Machine-learning estimates, not calculations

Crystal & Method & Remark & Work of separation [J/m²] \\
\hline
film of Ca(111) on CrB-type TaB(101) & ML-r2SCAN+rVV10 & this method has passed no lab check, and failed one on pairs that react & 2.3 \\